Estimated by a model fitted to DFT

Sr on Hf's site next to interstitial Ni in monoclinic HfO2 (space group P21/c) was studied in ML-HSE06, where its fixed-charge binding energy for Sr_Hf(-2) + Ni_i(+2) → Sr_Hf–Ni_i(0) equals 1.39 eV.